Within ML-r2SCAN with hybrid band edges, amorphous Mg0.8Ga0.2O1.1 in contact with 4H-SiC (remark: a learned potential made the glass; this method failed a lab check) is found to have an E_c(insulator) - E_c(semiconductor) of -0.4 eV. Ga2La3Pt3SrZn [P4/mbm] was studied in ML-DFT-r2SCAN, where its predicted bandgap equals 0.0 eV. BaInF5 (barium indium fluoride) [Pmc21] was studied in ML-DFT-HSE06, where its predicted bandgap equals 6.7 eV. Sr6OBr12 [P-1] was studied in ML-r2SCAN+U+rVV10, where its conduction-band effective mass equals 4 m₀. ZrBeSi (zirconium beryllium silicide) [P63/mmc] was studied in ML-DFT-r2SCAN, where its room-temperature resistivity equals 13 μΩ-cm. Sb(0001)/1L SnSe2 was studied in ML-r2SCAN+rVV10, where its energy per unit area to separate the interface into unrelaxed slabs equals 0.3 J/m^2. Within ML-DFT-r2SCAN, Al2AsHf4Ni4Sb [I-42m] is found to have a shear modulus of 87 GPa. A neutral C vacancy in TiNiC2 [P4/nmm] (C-rich) was studied in ML-DFT-r2SCAN, where its E_f equals 0.2 eV. amorphous Si84Lu13Mn3 oxynitride with 43% N was studied in ML-r2SCAN+rVV10 (remark: a learned potential made the glass), where its tensile modulus equals 138 GPa. Within ML-DFT-HSE06, Na2ZrO3 (sodium zirconium oxide) [C2/c] is found to have a predicted bandgap of 5.9 eV. Within ML-r2SCAN with HSE06's shift, amorphous Al0.67Ge0.33O0.82N0.57 (remark: a learned potential made the glass; this method failed a lab check) is found to have a predicted optical band gap (Tauc) of 4.0 eV. TaFeC [P4/mmm] was studied in ML-DFT-r2SCAN, where its room-temperature resistivity equals 33 μΩ-cm. Within ML-DFT-r2SCAN, the MoSi3/amorphous HfO2 interface (remark: a learned potential made the glass) is found to have a work per unit area to separate the interface without relaxation of 1.7 J/m^2. Within ML-r2SCAN+rVV10, amorphous SiO2-HfO2-La2O3 (molar ratio 61.1:33.7:5.3) (remark: a learned potential made the glass) is found to have a density of 4.8 g/cc. S migration by the vacancy mechanism in TaMoS [P4/nmm] (path: the easiest) was studied in ML-r2SCAN on a learned potential's paths, where its barrier height for migration equals 1.9 eV. Within ML-DFT-r2SCAN, a neutral vanadium vacancy in Ag3V4O12 (silver vanadium oxide) [P1] (V-rich limit) is found to have an E_f of 9.7 eV.